Machine-learning estimates, not calculations

I4/mcm Zr2Ni(110)/P312 SrGeTeO6(0001) interface | surrogate r2SCAN+rVV10 (remark: this method failed a lab check: work of separation) | work of separation per unit area: 3.25 J m-2